lead metasilicate (PbSiO₃) (P2₁/m, monoclinic), evaluated at temperature T = 300 K; ML-r2SCAN meta-GGA; lattice thermal conductivity without isotope scattering 1.95 W m⁻¹ K⁻¹
aluminum (Al) (Fm3̄m, cubic), zirconium dissolved at low concentration; ML-r2SCAN meta-GGA; solution energy relative to the elemental solute -1.31 eV
UPo₄Te₃Pt₄O₂₄ (P3̄1c, trigonal); ML-HSE06 hybrid DFT; electronic dielectric constant 6.21
KNa₇Pt₈As₈S₁₆ (P1, triclinic), vacancy on the sulfur sublattice (V_S), in the growth environment that most promotes this defect; ML-r²SCAN+rVV10 with HSE06 band edges (remark: further charges may be stable); formation energy for EF in the middle of the band gap 1.11 eV
CrTc₇ (I4/mmm, tetragonal); ML-r2SCAN meta-GGA; estimated band gap 0.00 eV
film of NdSe(100) (Fm3̄m) on LaCuO₂(011̄2) (R3̄m); ML-r²SCAN+rVV10 (remark: this method failed a lab check); work of separation 0.85 J m⁻²
WO₃(1̄01) with a CuAu(101) overlayer; ML-r²SCAN+rVV10 with HSE06 band edges; n-type barrier height 0.06 eV
BAs(100) (F4̄3m) contacted by Zr₃Te(100) (I4̄), coincidence cell 2; ML-r²SCAN+rVV10 with HSE06 band edges (remark: this method failed a lab check); n-type barrier height 1.15 eV
Ca₃LaIn₂S₆ (R3m, rhombohedral); ML-r2SCAN meta-GGA; bulk modulus B 49.5 GPa
Y₁₂Sc₈In₅Ir (Immm, orthorhombic); ML-r2SCAN meta-GGA; plasma frequency 1.42 eV
BaTi(AsO₄)₂ (P3̄, trigonal); ML-r2SCAN meta-GGA; εs 17.3
Zr₃Au (Pm3̄n, cubic), Au–Zr antisite pair, charge: 0; ML-r2SCAN meta-GGA; E_f (close antisite pair) 1.53 eV
PdH in contact with CdSe(101̄0); ML-r2SCAN meta-GGA; interfacial energy γ 0.35 J m⁻²
Sr₃AlO₄F (I4/mcm, tetragonal), (001)-oriented surface; ML-r2SCAN meta-GGA; ionisation energy 3.73 eV
Ba₂SeO (R3̄m, rhombohedral), selenium antisite on the oxygen site (Se_O), in the growth environment that most promotes this defect; ML-r²SCAN+rVV10 with HSE06 band edges (remark: further charges may be stable); formation energy for EF in the middle of the band gap 1.65 eV
YbLiSi (P63/mmc); ML-r2SCAN meta-GGA; bulk modulus B 51.7 GPa
Cs₂PuO₃ (Cmc2₁, orthorhombic); ML-r2SCAN meta-GGA; hole effective mass 8.0 m₀
NiLaSn₂Bi₄ (Pmn2₁, orthorhombic); ML-r²SCAN+rVV10; estimated band gap 0.00 eV
C₅H₅Br₃GaN (P2₁/c, monoclinic); an ML model of an optimally tuned hybrid with spin-orbit coupling; estimated band gap 6.00 eV
KRbSn2As2 (P3m1); ML-r²SCAN+rVV10; formation energy -0.48 eV per atom
Zr2WO4(PO4)2 (Pbcn), Cl on O's site; ML-r²SCAN with HSE06 band edges (remark: further charges may be stable); (+/0) level relative to the valence band maximum 3.74 eV
Rh₂Sn in contact with Si(110); ML-r2SCAN meta-GGA; interfacial energy γ -1.01 J m⁻²
AgAlTe₂(110) (I4̄2d) contacted by FePd(100) (P4/mmm); ML-r²SCAN+rVV10 with HSE06 band edges (remark: this method failed a lab check); n-type barrier height 1.01 eV
glassy Ge₄₉As₁₀Te₃₃Se₈; ML-r²SCAN+rVV10 (remark: a learned potential made the glass); mass density 5.32 g/cc